Estimates, from a fitted model

Each compound, then its ML-estimated Hill shear modulus [gigapascals]
Yb2Si2Se7: 18.7
Ca3TaPO7: 49.2
Mo2O3: 87
ZnSr2Ge2: 33.3
Zr10Si7: 91
Ti3NSe: 85
Ca3Al2C3O12: 68
Ni0.9Ba0.1Fe2O4: 67
Y2Co0.522Ir0.348Si2.95: 71
La0.3Sr0.7CoO3: 79
Ho0.85Ce0.15: 22.3
CaH8Br2O4: 11.5
Ba0.42Ni4Sb10.58Sn1.42: 43.2
Mg3Te0.01Sb1.194Bi0.4975As0.2985: 16.0
TlI0.4Br0.6: 9.0
Mn3Al2Ge3O12: 85
Ca0.92Ru4As2.26Sn9.74: 49.1
Ga6Ta5: 89
Au2Ru2Tb: 51
Al0.98Fe0.02: 34.8
WMn2: 118
Mg2Si0.7426Ge0.0474Sn0.2Sb0.01: 44.0
SnSrN2: 79
LaCo4P9Sn3: 86